ML estimates for possibly hypothetical materials (not first-principles results)

compound, theory, remark, ΔEf [eV/atom]
Fe75Co11B14 amorphous alloy (at.%), ML-DFT-r2SCAN, a learned potential made the glass, 0.1
a-(P2O5)0.325(HfO2)0.371(ZnO)0.305, ML-r2SCAN+rVV10, a learned potential made the glass, -2.7
a-(ZrO2)0.46(HfO2)0.27(SiO2)0.27, ML-r2SCAN+rVV10, a learned potential made the glass, -3.5
a-(ZrO2)0.815(Al2O3)0.087(GeO2)0.098, ML-r2SCAN+rVV10, a learned potential made the glass, -3.4
amorphous Ca38Zr46Cu16, ML-DFT-r2SCAN, a learned potential made the glass, 0.2
amorphous Ni50Al29Mg12B9, ML-DFT-r2SCAN, a learned potential made the glass, -0.3
amorphous Hf96Al4 oxynitride with 50% N, ML-r2SCAN+rVV10, a learned potential made the glass, -2.7
a-(Ta2O5)0.408(TiO2)0.38(SiO2)0.211, ML-r2SCAN+rVV10, a learned potential made the glass, -3.1
amorphous Fe53Ta15P22Nb10, ML-DFT-r2SCAN, a learned potential made the glass, -0.2
a-(SiO2)0.857(Al2O3)0.097(B2O3)0.046, ML-r2SCAN+rVV10, a learned potential made the glass, -3.0
amorphous As55Si6Bi39, ML-r2SCAN+rVV10, a learned potential made the glass, 0.0
amorphous Ca67Si27C6 at 3.084 g/cm³, ML-r2SCAN+rVV10, a learned potential made the glass, -0.1
"a-Si22N78 (at.%, mass density 3.084 g cm⁻³)", ML-r2SCAN+rVV10, a learned potential made the glass, -0.1
amorphous C43P27Mg12N18 at 2.426 g/cm³, ML-r2SCAN+rVV10, a learned potential made the glass, -0.1
amorphous Si40Na33Al27 oxide, ML-r2SCAN+rVV10, a learned potential made the glass, -2.9
"a-Ba60Fe9Si5H26 (at.%, mass density 1.718 g cm⁻³)", ML-r2SCAN+rVV10, a learned potential made the glass, -0.3